Neural-network predictions for known or invented materials (not calculations).

Within ML-r2SCAN with spin–orbit coupling, triclinic Li3In5SbAs3Se6 (space group P-1) is found to have a valence-band spin-splitting constant of 0.0039 eV Å.
Within ML-r2SCAN with spin–orbit coupling, trigonal Ba2MgH6 (space group P-3m1) is found to have a valence-band spin-splitting constant of 0.0000 eV Å.
rhombohedral RbBa2NaBr6 (space group R-3) was studied in ML-r2SCAN with spin–orbit coupling, where its valence-band spin-splitting constant equals 0.0000 eV Å.
Within ML-r2SCAN with spin–orbit coupling, orthorhombic CdC4N2H4Cl2 (space group Imma) is found to have a valence-band spin-splitting constant of 0.0000 eV Å.